Output of a DFT surrogate (not first-principles results)

| compound | symmetry | functional | speed of sound (longitudinal) [km s⁻¹] |
|---|---|---|---|
| calcium hafnium arsenide Ca$_4$HfAs$_4$ | P4$_2$/nmc | ML-r²SCAN+rVV10 | 4.45 |
| thallium europium telluride TlEuTe$_2$ | R-3m | ML-r²SCAN+rVV10 | 2.75 |